# Machine-learning estimates (not simulated directly)

[ML-r2SCAN+U] ZnCo3O(AsO4)3 [P21/m, No. 11]: estimated minimum direct energy gap = 1.55 eV
[ML-r²SCAN] MgSi7P2 [I-4m2, No. 119]: estimated minimum direct energy gap = 0.67 eV
[ML-r2SCAN+U] ZnCrP2O7 [P-1, No. 2]: vibrational free energy at 600 K = -8 meV/atom
[ML-r²SCAN] LaBiO2Te [I4mm, No. 107]: estimated Eg^dir (with SOC) = 0.77 eV
[ML-r²SCAN] La9Al9Sb16PN [P21212, No. 18]: SOC-corrected formation energy = -0.90 eV/atom
[ML-r2SCAN+rVV10] scandium antimonide [Fm-3m, No. 225]: λ × ρ0 = 48.3 ×10⁻¹⁶ Ω m²
[ML-r²SCAN] BaZnSbF [P4/nmm, No. 129]: vibrational free energy at 100 K = 18.0 meV/atom
[ML-r²SCAN] LaBi2O4Br [P4/mmm, No. 123]: electron effective mass in the ab plane = 0.226 m0
[ML-r²SCAN] Sr3LaRhO6 [P-1], at 300 K: median heat-carrier MFP = 24.4 nm
[ML-r2SCAN+rVV10] amorphous P67Ti33 oxide (remark: a learned potential made the glass): average distance between bonded atoms = 1.709 Å
[ML-r²SCAN] BPt2Sb2 [P4/nmm, No. 129], (100) surface: direction-averaged surface stress (tensile positive) = 1.08 N/m
[ML-r2SCAN+rVV10] ordered Cs0.5Li0.5BeI1.5Cl1.5 [P1, No. 1]: theoretical density = 3.41 g cm⁻³
[ML-r²SCAN] Rh2TiBe [Pmmn, No. 59]: Pugh's ratio B/G = 2.51
[ML-r2SCAN+U] RhAl3(PO4)4 [P1]: mh* (∥ c) = 9.9 m0
[ML-r²SCAN] InBi2O4F [P3m1, No. 156]: bulk modulus (K) = 80 GPa
[ML-r2SCAN+U] Ag4Ni3V2O10 [C2/m, No. 12]: energy offset of the next same-spin conduction band = 0.07 eV
[ML-r²SCAN] LaAg3 [Pm-3m, No. 221]: Im(ε) at 633 nm = 14.6
[ML-r²SCAN] MgOsP [Pbam, No. 55]: ħω_p (max) = 4.14 eV
[ML-r²SCAN] Mo2S3 [P-1]: vibrational free energy at 50 K = 49.3 meV/atom
[ML-r2SCAN+rVV10] Ca3O2I2 [P-4, No. 81]: energy spacing of the two uppermost valence bands = 0.002 eV
[ML-r2SCAN+rVV10] Cd4PTe3 [I4/mmm, No. 139]: elastic tensor component C13 = 39 GPa
[ML-r²SCAN] Pd3ZrBi2 [Cmc21, No. 36]: density of states at the Fermi level = 0.343 per eV per atom
[ML-r2SCAN+U+rVV10] Mn(OH)Cl [Pnma, No. 62]: Debye temperature ΘD based on the mean phonon frequency ⟨ω⟩ = 1150 K
[ML-r²SCAN] LaNiZn2 [Cmcm, No. 63]: intensity reflection coefficient at 450 nm = 57.3 %
[ML-r²SCAN] Sr3CuBi4Sb2O19 [Pna21, No. 33]: elastic tensor component C66 = 51.1 GPa
[ML-r2SCAN+U] SrCr4O8 [R-3m, No. 166]: imaginary part of the interband dielectric function at 1.5 eV = 1.00
[ML-r2SCAN+rVV10] PtS2(0001) (P-3m1) grown on ZrO2(100) (P42/nmc), coincidence cell 2: d_min (film–substrate) = 2.90 Å
[ML-r2SCAN+rVV10] Cr(110) on Mo2N(001) (anti-anatase structure): interface spacing = 2.04 Å
[ML-r²SCAN] GdTa2 [Fd-3m]: elastic tensor component C12 = 103 GPa
[ML-r2SCAN+rVV10 with HSE06 band edges] HfN(100) (Fm-3m)/Li2O(111) (Fm-3m) (remark: this method failed a lab check): p-type barrier height = 4.65 eV
[ML-r²SCAN] BaSc4Ni2Pt2C [Amm2, No. 38]: ν = 0.338
[ML-r2SCANh, of the electrons alone, at long wavelengths] Na12W5Se12S8 [P21/c, No. 14]: refractive index = 2.07